Surrogate-model predictions

P6₃/mmc NbSe₂(0001) on top of P6/mmm CoSn(0001) | ML-predicted r2SCAN+rVV10 | work of separation 1.58 J/m²
P63/mcm Y5Si3(0001) on Fd-3m MgCu2(111) | ML-predicted r2SCAN+rVV10 | work of separation 2.98 J/m²
P6/mmm YSi₂(112̄0) on top of F4̄3m ZnSe(111)A | ML-predicted r2SCAN+rVV10 (remark: this method failed a lab check: work of separation) | work of separation 0.92 J/m²
P6̄2m Pt₂Ge(112̄1) on top of P4/mbm KAlF₄(102) | ML-predicted r2SCAN+rVV10 (remark: this method failed a lab check: work of separation) | work of separation 0.31 J/m²
P6/mmm YbSi₂(112̄0) on top of Im3̄m Nb(100) | ML-predicted r2SCAN+rVV10 | work of separation 3.72 J/m²
Cmcm ZrGe2(010) on F-43m SiC(100) | ML-predicted r2SCAN+rVV10 (remark: this method failed a lab check: work of separation) | work of separation 4.07 J/m²
P6₃mc Ru₇B₃(0001) on top of Imm2 Cu₂GeTe₃(101) | ML-predicted r2SCAN+rVV10 | work of separation 3.08 J/m²
P6₃/mmc NiSb(0001) on top of P6̄2m TaN(101̄0) | ML-predicted r2SCAN+rVV10 | work of separation 3.82 J/m²
P6₃/mmc Tc(0001) on top of P6̄2m Pd₂Ge(101̄0) | ML-predicted r2SCAN+rVV10 | work of separation 3.58 J/m²
C2/m TaTe₂(201̄) on top of Pm3̄n Nb₃Au(111) | ML-predicted r2SCAN+rVV10 | work of separation 2.26 J/m²
Pm3̄m ScPt₃(100) on top of C2/m Ni₃Sn₄(100) | ML-predicted r2SCAN+rVV10 | work of separation 3.41 J/m²
Fm3̄m K₂S(110) on top of F4̄3m AlP(100) | ML-predicted r2SCAN+rVV10 | work of separation 1.03 J/m²
Pm3̄m ScAl₃(100) on top of P6₃22 Ni₃N(0001) | ML-predicted r2SCAN+rVV10 | work of separation 4.3 J/m²
I4/mmm In(101) on Pbam Pb3O4(110) | ML-predicted r2SCAN+rVV10 (remark: this method failed a lab check: work of separation) | work of separation 0.82 J/m²
Pm3̄n V₃Ge(110) on top of P6₃/mmc BaAgSb(101̄0) | ML-predicted r2SCAN+rVV10 (remark: this method failed a lab check: work of separation) | work of separation 1.76 J/m²
P6/mmm TiB2(10-11) on R-3c Ga2O3(0001) | ML-predicted r2SCAN+rVV10 (remark: this method failed a lab check: work of separation) | work of separation 1.81 J/m²